Learned estimates of DFT results for materials that may not exist (not first-principles results)

crystal; symmetry; case; theory; remark; result
tetragonal Sr5Ca2Y3Ni10P10; P4/nmm; -; ML-DFT (r2SCAN); -; shear modulus 48.1 GPa
amorphous Y0.55La0.45Ox; -; -; ML-r²SCAN+rVV10; a learned potential made the glass; density 5.60 g/cm³
amorphous Ti0.8Nb0.1Bi0.1O2; -; -; ML-DFT (r2SCAN); a learned potential made the glass; static dielectric constant 32.4
monoclinic Al6ON5Cl; Cc; -; ML-hybrid DFT (HSE06); -; estimated band gap 4.44 eV
amorphous Al72Te19Sr9 oxide; -; -; ML-DFT (r2SCAN); a learned potential made the glass; formation energy -2.80 eV/atom
monoclinic CaScCuAu; Pm; -; ML-DFT (r2SCAN); -; bulk modulus 66 GPa
tetragonal CrAgAl2; P4/nmm; neutral Ag monovacancy (VAg), Ag-rich; ML-DFT (r2SCAN); -; formation energy 0.63 eV
SrGa2Si2O8; C2/c; Ga on Si's site; ML-r²SCAN with HSE06 band edges; further charges may be stable; transition level above valence band (0/-1) 1.73 eV
orthorhombic Ca2Ni2Sb; Fdd2; -; ML-DFT (r2SCAN); -; bulk modulus 63 GPa
trigonal Ti2PtAuBN; P-3m1; -; ML-DFT (r2SCAN); -; formation energy -1.06 eV per atom
amorphous Al9Ga11Se80; -; -; ML-r²SCAN+rVV10; a learned potential made the glass; formation energy -0.28 eV/atom
trigonal Cr2CdSe4; P-31m; -; ML-PBEsol+U; without LO-TO splitting; highest zone-center phonon frequency 276 cm⁻¹
monoclinic As6ThSe8; C2/m; (111) facet; ML-DFT (r2SCAN); -; adsorption energy of H by r2SCAN 0.21 eV
LaAl0.25Sc0.75O3–PbTiO3 heterointerface on a (001) CaHf0.25Sn0.75O3 substrate; -; -; an ML model of a dielectric-dependent hybrid + spin-orbit coupling; this method failed a lab check; electron barrier from the first layer into the second -2.82 eV
PdSi on 6H-SiC(000-1); -; -; ML-r²SCAN with HSE06 band edges; this method failed a lab check; electron barrier 1.49 eV
amorphous Cu18Si13As10Se59; -; -; ML-r²SCAN with HSE06's shift; "a learned potential made the glass; this method failed a lab check"; estimated Tauc gap 1.59 eV